Estimates, from a fitted model

For each compound: ML-estimated band gap [eV]; ML-estimated Debye temperature [kelvin]
Ge2SmInSe0.3S4.7 | 1.61 261
AlCuSiSe4 | 2.75 272
Zr2PdSe2S4 (space group C2/m, No. 12) | 1.04 237
Cs2ZnO2 | 3.82 180
Cu2CoSn0.4Ge0.6Se4 | 1.19 243
HoNi0.828Co0.092Sb | 0.29 305
Ba0.46Sr1.54ZnWO6 | 3.62 366
Nd4Se3O10F6 | 4.95 325
Pd0.05Pt0.95I4 | 0.66 119
SbTeZn | 0.87 205
Cs2HgGeBr6 | 1.99 125
Mg0.2Ni0.8S | 0.60 369
Ga1.9Sn0.1O3 | 4.92 543
HgRbSe3Y | 2.44 167
NaBrO4 | 4.47 266
KIn3Se5 | 2.09 160